{"formula": "Co9Ga2Ge3B3 (110)", "sg": "Pmmm, no. 47", "xc": "ML-RPBE", "E_ads(O) from RPBE [eV]": 0.06}
{"formula": "ScAlO3", "sg": "P63/mmc", "case": "(10-10) surface", "xc": "an ML model of the study of adsorption in HSE06 (starting from r²SCAN's structures)", "HSE06 adsorption energy of OH [eV]": 1.00}
{"formula": "V4SnS8", "sg": "R-3m", "case": "(0001) surface", "xc": "ML-RPBE", "E_ads(H) from RPBE [eV]": 0.11}
{"formula": "Ca2CoGa3", "sg": "P63/mmc", "case": "(10-12) surface", "xc": "ML-r²SCAN", "DFT-r2SCAN adsorption energy of atomic fluorine [eV]": -2.47}
{"formula": "CdHf3Te3PSe3 (110)", "sg": "Pmm2, no. 25", "xc": "an ML model of the study of adsorption in HSE06+D4 (starting from r²SCAN+rVV10's structures)", "CO adsorption energy (HSE06+D4) [eV]": -0.84}
{"formula": "Ga2PtPd2 (110)", "sg": "Cmc21, no. 36", "xc": "ML-RPBE", "E_ads(H) from RPBE [eV]": -0.10}
{"formula": "CrAs2O7 (001)", "sg": "P21, no. 4", "xc": "ML-RPBE", "ΔE_ads(CO) at the RPBE level [eV]": -0.48}
{"formula": "Ga2Fe5Si (100)", "sg": "I4/mmm, no. 139", "xc": "ML-RPBE", "E_ads(C) from RPBE [eV]": 1.45}
{"formula": "Pd4SrSb12 (100)", "sg": "Im-3, no. 204", "xc": "ML-RPBE", "ΔE_ads(OH) at the RPBE level [eV]": -0.14}
{"formula": "double perovskite MgLa2GeO6 (10-14)", "xc": "ML-BEEF-vdW, on RPBE's structures", "E_ads of CO (BEEF-vdW) [eV]": -0.41}
{"formula": "PdIn2Ni2 (0001)", "sg": "P-3m1, no. 164", "xc": "an ML model of the study of adsorption in HSE06+D4 (starting from r²SCAN's structures)", "ΔE_ads of H (HSE06-D4) [eV]": -0.52}
{"formula": "Rh3Sr2Sb (0001)", "sg": "P63/mmc, no. 194", "xc": "ML-RPBE", "E_ads(H) from RPBE [eV]": -0.70}
{"formula": "Sn4Zr3 (001)", "sg": "Cmcm, no. 63", "xc": "ML-RPBE", "ΔE_ads(OH) at the RPBE level [eV]": -1.02}
{"formula": "Ti2MgN3 (100)", "sg": "Pnma, no. 62", "xc": "ML-RPBE", "E_ads(O) from RPBE [eV]": 0.26}
{"formula": "Sn3Zn3BaGe2As8 (113)", "sg": "P42mc, no. 105", "xc": "an ML model of the study of adsorption in HSE06+D4 (starting from r²SCAN's structures)", "OH adsorption energy (HSE06+D4) [eV]": -0.68}
{"formula": "Zn2LiNa3Si2S8 (110)", "sg": "P-4, no. 81", "xc": "ML-RPBE", "E_ads(S) from RPBE [eV]": 0.57}
{"formula": "Co4Si (110)", "sg": "I4/m, no. 87", "xc": "ML-r²SCAN", "DFT-r2SCAN adsorption energy of atomic sulfur [eV]": -2.16}
{"formula": "Ag3Zr3Sb4 (110)", "sg": "I-43d, no. 220", "xc": "ML-RPBE", "E_ads(C) from RPBE [eV]": 2.44}
{"formula": "Ga5Co3 (130)", "sg": "P4/m, no. 83", "xc": "ML-RPBE", "E_ads(O) from RPBE [eV]": 0.09}
{"formula": "Ir6Sr4O19 (0001)", "sg": "R3m, no. 160", "xc": "ML-RPBE", "E_ads(O) from RPBE [eV]": 2.19}
{"formula": "Nb2CaO6 (001)", "sg": "Pbam, no. 55", "xc": "ML-RPBE", "E_ads(H) from RPBE [eV]": 0.70}
{"formula": "Pd20Cu2GaAl4Y5 (11-22)", "sg": "P31m, no. 157", "xc": "an ML model of the study of adsorption in HSE06+D4 (starting from r²SCAN's structures)", "ΔE_ads of H (HSE06-D4) [eV]": -0.79}
{"formula": "NaHf6N7", "sg": "P-3m1", "case": "(01-11) surface", "xc": "ML-RPBE", "E_ads(H) from RPBE [eV]": -0.47}
{"formula": "TaZr2C3 (20-1)", "sg": "C2/m, no. 12", "xc": "an ML model of the study of adsorption in HSE06 (starting from r²SCAN's structures)", "HSE06-calculated hydrogen adsorption energy ΔE_H [eV]": -0.28}
{"formula": "Ag2NiMgSb2", "sg": "I-42d", "case": "(101) surface", "xc": "ML-RPBE", "E_ads(H) from RPBE [eV]": -0.16}
{"formula": "Ti4P5 (100)", "sg": "I4/m, no. 87", "xc": "ML-r²SCAN", "DFT-r2SCAN adsorption energy of atomic oxygen [eV]": -0.76}
{"formula": "VPdMnSe4 (010)", "sg": "Cm, no. 8", "xc": "ML-RPBE", "E_ads(N) from RPBE [eV]": 1.14}
{"formula": "EuK2IO6 (011)", "sg": "P21, no. 4", "xc": "ML-RPBE", "ΔE_ads(HCOO) at the RPBE level [eV]": -0.80}
{"formula": "In3Se8 (10-11)", "sg": "R-3, no. 148", "xc": "ML-RPBE", "ΔE_ads(OOH) at the RPBE level [eV]": 4.10}
{"formula": "Bi2CaO4 (0001)", "sg": "R-3m, no. 166", "xc": "an ML model of the study of adsorption in HSE06 (starting from r²SCAN's structures)", "HSE06-calculated sulfur adsorption energy ΔE_S [eV]": 1.31}
{"formula": "CaFe4Sn8", "sg": "I4/mmm", "case": "(100) surface", "xc": "ML-RPBE", "E_ads(N) from RPBE [eV]": 0.11}
{"formula": "Sb3Pd2Au6I (100)", "sg": "Pnma, no. 62", "xc": "ML-RPBE", "E_ads(C) from RPBE [eV]": 4.12}